- Y<sub>2</sub>YbInO<sub>6</sub> (yttrium ytterbium indium oxide) (Pnna): ML-HSE06 electronic permittivity 3.71
- YAl<sub>8</sub>Zn<sub>7</sub>P<sub>7</sub>Se<sub>10</sub>(11-20) surface (R3m): ML-r2SCAN+rVV10 ionization potential 5.78 eV
- Ca₂UH₈ (#71), H vacancy defect: ML-HSE06 (remark: further charges may be stable) transition level above valence band (0/-1) 2.29 eV
- intermetallic BaSrPt (R-3m): ML-r2SCAN bulk modulus 17.5 GPa
- TiLuVO<sub>6</sub> (titanium lutetium vanadium oxide) (Pmn2<sub>1</sub>): ML-r2SCAN (remark: without LO-TO splitting) highest zone-center phonon 863 cm-1
- Ni₂ScPaO₆ (#146): ML-r2SCAN hole mass 5.5 m_e
- RbGaBr<sub>4</sub> (rubidium gallium bromide) (Pnma): ML-HSE06 electronic permittivity 2.84
- Pb<sub>3</sub>(BO<sub>3</sub>)<sub>2</sub>(0001) surface (R-3): ML-r2SCAN+rVV10 ionization potential 5.04 eV
- intermetallic Hf<sub>6</sub>CuBi<sub>2</sub>(10-10) surface (P-62m): ML-r2SCAN work function 3.97 eV
- BeSiP<sub>2</sub> (I-42d), temperature: 300: ML-r2SCAN mean lattice thermal conductivity with one isotope of each element at 300 K by the Boltzmann equation in r2SCAN 138 W/(m K)
- C4H3IO4 (P-1): ML-r2SCAN+rVV10 predicted band gap 2.75 eV
- Cs<sub>2</sub>GdSb<sub>4</sub>ClO<sub>12</sub> (C2/c): ML-HSE06 predicted band gap 3.70 eV